Output of a DFT surrogate for real and hypothetical materials (not calculations)

At the ML-r2SCAN with HSE06 band edges level, Al on the C site in orthorhombic lithium borocarbide (No. 64) (defect formation energy minimized over growth conditions) (remark: further charges may be stable) shows a formation energy for E_F in the middle of the band gap of 4.63 eV.
According to ML-r2SCAN+rVV10 with HSE06 band edges, In on the Cd site in rhombohedral CdZnTe2 (cadmium zinc telluride) (No. 160) (defect formation energy minimized over growth conditions) (remark: further charges may be stable) has a formation energy for E_F in the middle of the band gap of 0.10 eV.
According to ML-r2SCAN with HSE06 band edges, Si on the C site in monoclinic magnesium sesquicarbide (No. 12) (defect formation energy minimized over growth conditions) (remark: further charges may be stable) has a formation energy for E_F in the middle of the band gap of 2.90 eV.
According to ML-r2SCAN with HSE06 band edges, an Ir vacancy in orthorhombic IrSi3As3 (No. 36) (defect formation energy minimized over growth conditions) (remark: further charges may be stable) has a formation energy for E_F in the middle of the band gap of 2.99 eV.
At the ML-r2SCAN with HSE06 band edges level, a Sr vacancy in cubic BaSrGe (barium strontium germanide) (No. 225) (defect formation energy minimized over growth conditions) (remark: further charges may be stable) shows a formation energy for E_F in the middle of the band gap of 1.49 eV.
At the ML model of the study of a defect (r2SCAN+rVV10, against HSE06's band edges) level, a N interstitial defect in monoclinic boron monoxide (No. 12) (remark: further charges may be stable) shows an E_f(defect) at E_F = (E_V + E_C)/2 for the most favorable chemical potentials of 4.48 eV.
At the ML-r2SCAN+rVV10 with HSE06 band edges level, a Ge vacancy in orthorhombic Y2GeTe4 (No. 69) (defect formation energy minimized over growth conditions) (remark: further charges may be stable) shows a formation energy for E_F in the middle of the band gap of 0.26 eV.
According to ML-r2SCAN with HSE06 band edges, Al on Ta's site in LuTaSe4 (P2/c) (in the growth that favours it most) (remark: further charges may be stable) has a formation energy for E_F in the middle of the band gap of 1.18 eV.
According to ML-r2SCAN+rVV10 with HSE06 band edges, S on Te's site in CdBe4Te4S (Imm2) (in the growth that favours it most) (remark: further charges may be stable) has a formation energy for E_F in the middle of the band gap of 0.18 eV.
According to ML-r2SCAN with HSE06 band edges, P vacancy in LaSi2P6 (Cmc21) (in the growth that favours it most) (remark: further charges may be stable) has a formation energy for E_F in the middle of the band gap of 1.86 eV.
According to an ML model of the study of a defect (r2SCAN, against HSE06's band edges), Mg on the Al site in orthorhombic aluminum nitride (No. 33) (remark: further charges may be stable) has an E_f(defect) at E_F = (E_V + E_C)/2 for the most favorable chemical potentials of 0.53 eV.
At the ML model of the study of a defect (r2SCAN+rVV10, against HSE06's band edges) level, N on the O site in rhombohedral cadmium titanate (No. 148) (remark: further charges may be stable) shows an E_f(defect) at E_F = (E_V + E_C)/2 for the most favorable chemical potentials of 2.59 eV.
At the ML-r2SCAN with HSE06 band edges level, Mn on the Zn site in monoclinic sodium zinc phosphate (No. 14) (defect formation energy minimized over growth conditions) (remark: further charges may be stable) shows a formation energy for E_F in the middle of the band gap of 0.09 eV.
At the ML-r2SCAN with HSE06 band edges level, interstitial Ga in Y5GaN6 (C2/m) (in the growth that favours it most) (remark: further charges may be stable) shows a formation energy for E_F in the middle of the band gap of 1.50 eV.
According to ML-r2SCAN with HSE06 band edges, Sm on the La site in cubic lanthanum oxide (No. 206) (defect formation energy minimized over growth conditions) (remark: further charges may be stable) has a formation energy for E_F in the middle of the band gap of 0.12 eV.
According to ML-r2SCAN with HSE06 band edges, C on the As site in monoclinic Hg2Ge2AsP3 (No. 5) (defect formation energy minimized over growth conditions) (remark: further charges may be stable) has a formation energy for E_F in the middle of the band gap of 2.74 eV.